Surrogate-model predictions

Task: estimate the estimated r2SCAN meta-GGA result for Sr migration by the vacancy mechanism in NiSi2 in Fm-3m (fluorite-type, on Si's site, paired with a vacancy of Si).
Answer: migration barrier 1.97 eV

Task: estimate the ML-predicted r2SCAN meta-GGA result for P migration by the vacancy mechanism in La2O3 in P-3m1 (hexagonal, on La's site, paired with a vacancy of La, charge -1).
Answer: migration barrier 2.45 eV

Task: estimate the ML-predicted HSE06 hybrid DFT result for migration of the As interstitial in bixbyite In2O3 (charge state +1).
Answer: migration barrier 1.45 eV

Q: What does ML-estimated r2SCAN meta-GGA give for N migration by the vacancy mechanism in SrTiO3 in I4/mcm (tetragonal, on O's site, paired with a vacancy of O, charge +3)?
A: The migration barrier is 1.26 eV.

Q: What does surrogate r2SCAN meta-GGA give for diffusion of the Ge_Ga-V_Ga complex in zincblende GaSb (charge state +2)?
A: The migration barrier is 1.92 eV.

Task: estimate the ML-estimated HSE06 hybrid DFT result for migration of the Ge interstitial in wurtzite GaN (charge state 0).
Answer: migration barrier 1.16 eV

Q: What does ML-r2SCAN meta-GGA give for S migration by the interstitial mechanism in SiO2 in P3221 (α-quartz, charge +2)?
A: The migration barrier is 0.91 eV.

Task: estimate the estimated r2SCAN meta-GGA result for Cd migration by the vacancy mechanism in Ge in Fd-3m (diamond-cubic, on Ge's site, paired with a vacancy of Ge, charge +2).
Answer: migration barrier 1.14 eV

Task: estimate the estimated HSE06 hybrid DFT result for diffusion of the Na_Mg-V_Mg complex in rocksalt MgO (charge state -3).
Answer: migration barrier 1.99 eV

Q: What does ML-r2SCAN meta-GGA give for migration of the Cr interstitial in fluorite-type CaF2 (charge state 0)?
A: The migration barrier is 1.05 eV.

Task: estimate the surrogate HSE06 hybrid DFT result for migration of the Fe interstitial in zincblende GaAs (charge state +3).
Answer: migration barrier 0.94 eV

Q: What does ML-r2SCAN meta-GGA give for migration of the P interstitial in bulk 2H-WSe2 (charge state -1)?
A: The migration barrier is 1.21 eV.

Q: What does surrogate r2SCAN meta-GGA give for migration of the Zr interstitial in bulk 2H-WS2 (charge state 0)?
A: The migration barrier is 1.6 eV.

Q: What does estimated r2SCAN meta-GGA give for migration of the Fe interstitial in zincblende ZnSe (charge state +1)?
A: The migration barrier is 0.36 eV.

Q: What does ML-estimated r2SCAN meta-GGA give for Zn migration by the interstitial mechanism in ZrO2 in P21/c (monoclinic, charge +2)?
A: The migration barrier is 2.26 eV.

Q: What does estimated HSE06 hybrid DFT give for migration of the W interstitial in zincblende InP (charge state +6)?
A: The migration barrier is 2.8 eV.